ML estimates (not calculations).

Li3AsN2 [Pmmn]; ML-DFT (r2SCAN) (remark: without LO-TO splitting); highest optical phonon frequency at Γ: 887 1/cm
Er(IO3)3·2H2O [P-1]; ML-r²SCAN+rVV10 (remark: without LO-TO splitting); highest optical phonon frequency at Γ: 3658 1/cm